Estimates, from a fitted model

Columns: ML-estimated bulk modulus B [GPa]; ML-estimated thermal conductivity [W m⁻¹ K⁻¹]
Lu2W2O7: 186, 3.7
TbZn2B5O11: 177, 4.5
Tb2Se3 (terbium sesquiselenide): 75, 1.4
Rb3H5P4O14: 24.0, 1.1
NNi2W3: 372, 12
In4La2S9: 67, 1.2
AlSe (aluminium monoselenide) (Fm-3m, cubic): 60, 18
Al2Mn3S3Fe2O18: 84, 3.1
TaSiW (Pnma): 255, 14
RbCaRu4P4: 68, 16
HgSc2S4: 83, 2.1
Tl0.15Pb0.85: 37.8, 20
EuPd3B0.128Si0.192 (Pm-3m): 124, 16
Zr3WN2: 212, 17
Cr2O12Si3Sr3: 146, 3.7
NaV(ZrO3)2: 147, 3.6
ZrAl0.9Ni4.1: 180, 13
EuYbMo4N7: 235, 7.3
Ga2SiPb2WO10: 76, 1.1
LuInAg2: 86, 35
OsC2: 379, 73
La0.45Ga0.55PO4: 99, 3.0
Hf8Rh11: 186, 6.5
Ca2Be2Al4SiO12: 140, 3.7